NbSe<sub>2</sub> (0001) deposited on ScCl<sub>3</sub> (0001) by ML-r²SCAN+rVV10 with HSE06 band edges (remark: this method failed a lab check) → n-type SBH 2.0 eV
Zr<sub>6</sub>C<sub>3</sub>O<sub>2</sub> (space group C2/m), interstitial oxygen diffusion, path: the easiest by ML-r²SCAN on a learned potential's paths → diffusion barrier 2.5 eV
Y<sub>3</sub>In<sub>3</sub>Fe<sub>2</sub>Ni<sub>4</sub>O<sub>21</sub> (space group P-42m) by ML-r2SCAN → shear modulus G 80 GPa
Y<sub>5</sub>Zn<sub>2</sub>Ir<sub>3</sub>O<sub>14</sub> (space group Pnma) by ML-r2SCAN (remark: without LO-TO splitting) → top zone-centre optical mode 681 cm-1
PaN (100)/Yb<sub>3</sub>Si<sub>5</sub> (10-10) by ML-r²SCAN+rVV10 (remark: this method failed a lab check) → ideal work of separation 2.3 J m⁻²
Fd-3m MgAl2O4(110) on R3m BaTiO3(11-20) by ML-r²SCAN+rVV10 (remark: this method failed a lab check) → ideal work of separation 2.8 J m⁻²
Ba<sub>2</sub>Cu<sub>2</sub>S<sub>3</sub> (space group C2/m), point defect H<sub>i</sub> by an ML model of the study of a defect (r²SCAN+rVV10, against HSE06's band edges) (remark: further charges may be stable) → defect formation energy for a midgap Fermi level, minimized over the allowed atomic chemical potentials 1.3 eV
Rb<sub>5</sub>SrCdHg<sub>2</sub>F<sub>13</sub> (210) surface (space group Fm-3m), from the bulk band edges by ML-r2SCAN → ionization potential (IP) 5.6 eV
VRe<sub>2</sub>Se<sub>4</sub> (011) surface (space group P1) by an ML model of the study of adsorption in HSE06+D4 (starting from r²SCAN+rVV10's structures) → S adsorption energy (HSE06+D4) -0.3 eV
La<sub>9</sub>In<sub>2</sub>Zn (space group P-3m1) by ML-r2SCAN → Drude plasma frequency 2.7 eV
La<sub>14</sub>Mg<sub>9</sub>Si<sub>8</sub>O<sub>46</sub> (space group P-1) by ML-r²SCAN+U → enthalpy of formation -3.5 eV per atom
Cu<sub>3</sub>AsSe<sub>4</sub> (space group Pmn2<sub>1</sub>), As/Cu site exchange, charge: 0 by ML-r2SCAN → defect formation energy E<sub>form</sub> of a closely spaced antisite pair 1.5 eV